# ML estimates for possibly hypothetical materials (not calculations)

According to ML-r2SCAN, H in Cu at 900 K has a free energy change per solute atom on segregation from the bulk to grain boundaries of -0.19 eV.
According to ML-r2SCAN, a (0 0 1)-oriented surface of RbAlO$_2$ (No. 61) has an E$_{vac}$ − E$_{VBM}$ of 3.90 eV.
According to ML-r2SCAN, MgIr2Ga2 (I4/mmm) (remark: without LO-TO splitting) has a highest Γ-point phonon frequency of 282 cm⁻¹.
According to ML-r2SCAN, LiY(SO$_4$)$_2$ (No. 11) has a static dielectric constant of 7.0.
At the ML-r2SCAN level, the Sn–V antisite pair in VSnP (No. 62) (charge: 0) shows a formation energy of a pair of neighbouring anti-site defects of 3.21 eV.
According to ML-r2SCAN, a (1 1 3)-oriented surface of NaPt$_2$Al (No. 123) has a WF of 3.72 eV.
At the ML-HSE06 + SOC level, AlSb$_{0.3125}$As$_{0.6875}$/MgSe$_{0.9375}$S$_{0.0625}$, strained to InP (001) (remark: this method failed a lab check) shows a conduction band offset E$_c$(MgS$_{0.0625}$Se$_{0.9375}$) − E$_c$(AlAs$_{0.6875}$Sb$_{0.3125}$) of 0.01 eV.
At the ML-HSE06 level, Ni incorporated on the Cu sublattice in Cu$_2$ZnSnS$_4$ (No. 121) (remark: further charges may be stable) shows a (0/+1) level relative to the valence band maximum of 0.62 eV.